Machine-learning estimates, not calculations

Formula & Method & Remark & Work of separation W$_{sep}$ [J/m^2] \\
\hline
cubic YB$_{6}$(110)/double perovskite Ca$_{3}$WO$_{6}$(10$\bar{1}$) interface & estimated r2SCAN+rVV10 & this method failed a lab check: work of separation & 2.01 \\
D019 Ti$_{3}$Al(0001)/monoclinic MnPS$_{3}$(001) interface & estimated r2SCAN+rVV10 & this method failed a lab check: work of separation & 2.69 \\
cubic Ag$_{2}$O(100)/tetragonal BaS$_{3}$(001) interface & estimated r2SCAN+rVV10 & - & 1.09 \\
Im-3m Na(110) on I4/mcm Zr2Ni(110) & estimated r2SCAN+rVV10 & - & 1.22 \\
Fm-3m Rh(100) on Pnnm FeAs2(001) & estimated r2SCAN+rVV10 & this method failed a lab check: work of separation & 3.87 \\
NaCl-type NaI(110)/t-ZrO$_{2}$(100) interface & estimated r2SCAN+rVV10 & - & 0.64 \\
P-3m1 SrMg2As2(0001) on Ibam SiS2(010) & estimated r2SCAN+rVV10 & - & 0.28 \\
P63/mmc Ti(10-10) on P63/mmc CuS(0001) & estimated r2SCAN+rVV10 & - & 4.54 \\
hexagonal Cr$_{2}$AlC(0001)/high-temperature hexagonal BaAl$_{2}$O$_{4}$(0001) interface & estimated r2SCAN+rVV10 & this method failed a lab check: work of separation & 1.91 \\
tetragonal PtS(101)/tetragonal Ag$_{2}$BaGeS$_{4}$(001) interface & estimated r2SCAN+rVV10 & - & 0.94 \\
P6/mmm YCu5(10-10) on P-62m TaN(10-10) & estimated r2SCAN+rVV10 & - & 4.15 \\
I4/mmm MoSi2(101) on Pm-3m SmRh(111) & estimated r2SCAN+rVV10 & - & 3.78 \\